Machine-learning estimates, not calculations

Au(111) on top of Si$_3$N$_4$(10$\bar{1}$0) (α-silicon nitride type) | estimated r²SCAN+rVV10 (remark: this method failed its lab check) | separation work: 1.57 J/m²
MAX-phase Zr$_2$InN(10$\bar{1}$0) on a B2 NdCd(110) substrate | estimated r²SCAN+rVV10 | ideal work of separation (W$_{sep}$): 1.54 J/m²
FeB-type ZrGe(010) on a hexagonal TaB$_2$(0001) substrate | estimated r²SCAN+rVV10 | ideal work of separation (W$_{sep}$): 3.73 J/m²
hexagonal Mg(0001) on a monoclinic Pt$_3$Si(110) substrate | estimated r²SCAN+rVV10 | ideal work of separation (W$_{sep}$): 3.27 J/m²
hexagonal LaGa$_2$(0001) on a hexagonal Nb$_3$Te$_4$(10$\bar{1}$0) substrate | estimated r²SCAN+rVV10 | ideal work of separation (W$_{sep}$): 1.64 J/m²
cubic MgPd(111) on a hexagonal Ta$_5$N$_6$(0001) substrate | estimated r²SCAN+rVV10 | ideal work of separation (W$_{sep}$): 2.65 J/m²
tetragonal CoPt(001) on a tetragonal TiSb$_2$(110) substrate | estimated r²SCAN+rVV10 | ideal work of separation (W$_{sep}$): 3.59 J/m²
Fm-3m Pb(100) on Pm-3m ZrIr3(100) | estimated r²SCAN+rVV10 | ideal work of separation (W$_{sep}$): 2.91 J/m²
I41/amd Mo2N(001) on P-3m1 Ac2O3(0001) | estimated r²SCAN+rVV10 (remark: this method failed a lab check: work of separation) | ideal work of separation (W$_{sep}$): 1.34 J/m²
monoclinic ZrTe$_3$(001) on a B1 HoS(100) substrate | estimated r²SCAN+rVV10 | ideal work of separation (W$_{sep}$): 1.01 J/m²
rock-salt NiO(100) on a cubic Mg$_2$Sn(110) substrate | estimated r²SCAN+rVV10 | ideal work of separation (W$_{sep}$): 0.7 J/m²
tetragonal ZrH$_2$(101) on a rhombohedral Sb(0001) substrate | estimated r²SCAN+rVV10 | ideal work of separation (W$_{sep}$): 0.86 J/m²